Surrogate-model predictions

Compound, Method, Remark, Work of interfacial separation [J/m2]
YSi(010) (Cmcm)/HfZrO4(110) (P-1) [baddeleyite (110)] junction, ML-r2SCAN+rVV10, this method failed a lab check: work of separation, 1.4
LaRhO3(001) (Pnma)/ZnAl2O4(110) (Fd-3m) junction, ML-r2SCAN+rVV10, -, 3.1
CoSn(10-10) (P6/mmm)/LaZn5(10-10) (P6/mmm) junction, ML-r2SCAN+rVV10, -, 3.4
P4/mbm Nb3B2(110) on R-3c Ga2O3(0001), ML-r2SCAN+rVV10, this method failed a lab check: work of separation, 2.7